Predictions of a model fitted to DFT

crystal	theory	electron barrier [eV]
Cu(111)–Sr-terminated SrHfO3(010) interface	ML-r2SCAN+rVV10 with HSE06 band edges	2.67
CoAl(110)–HfGeO4(001) interface	ML-r2SCAN+rVV10 with HSE06 band edges	1.93